Learned estimates of DFT results for known or invented materials (not calculations).

1. 1L-MoSi2N4 supported on Ta2Se: ML-r2SCAN+rVV10 with HSE06 band edges (remark: this method failed a lab check) electron injection barrier 0.29 eV
2. 1L-ZrS3 supported on WSi2 (110): ML-r2SCAN+rVV10 with HSE06 band edges (remark: this method failed a lab check) electron injection barrier 0.10 eV